formula & space group & theory & effective mass of electrons [m_e] \\
\hline
AgCaCl6Y & P-31c & ML-r2SCAN+rVV10 & 1.6 \\
lead(II) phosphate & P3 & ML-DFT-r2SCAN & 0.8 \\
C12H15Br2BaN4O & P-1 & ML-r2SCAN+rVV10 & 9 \\
O14STe4Tm2 & P-1 & ML-DFT-r2SCAN & 2.1 \\
Cl2I4LaMnRb & P1 & ML-r2SCAN+rVV10 & 12 \\
C17H19IrOW & P-1 & ML-r2SCAN+rVV10 & 8 \\
BeCs2S8Sn5 & P21 & ML-DFT-r2SCAN & 0.9 \\
BiTe3Y & P21/m & ML-r2SCAN+rVV10 & 0.6 \\
BeF6Sn & P-31c & ML-DFT-r2SCAN & 0.7 \\
Ac3AlCdSe7 & P63 & ML-DFT-r2SCAN & 0.7 \\
AlMoS6Sc & C2/m & ML-DFT-r2SCAN & 0.8 \\
Hf2TiO5 & Pnma & ML-r2SCAN+U+rVV10 & 1.8 \\
SrMgZnN2 & P212121 & ML-DFT-r2SCAN & 0.26 \\
CdHgS2 & Pna21 & ML-r2SCAN+rVV10 & 0.10 \\
BaCo2O7Si2 & C2/c & ML-r2SCAN+U & 13 \\
As2HfLi2O8 & P-3 & ML-DFT-r2SCAN & 0.6 \\
N6Rb4Sc2Se18 & P-1 & ML-r2SCAN+rVV10 & 1.4 \\
AlCa2O6V & P21/c & ML-DFT-r2SCAN & 2.0 \\
Cs3F8S & I-42m & ML-DFT-r2SCAN & 15 \\
Gd6K2N2Te7 & C2/m & ML-r2SCAN+rVV10 & 0.8 \\
H4PdC7NO5 & P-3m1 & ML-r2SCAN+rVV10 & 6 \\
K2NaSb & Cmcm & ML-DFT-r2SCAN & 0.17 \\
P2Ra2S6 & P-3m1 & ML-r2SCAN+rVV10 & 0.6 \\
BaCa3Li6N8P2 & P-3m1 & ML-DFT-r2SCAN & 0.7 \\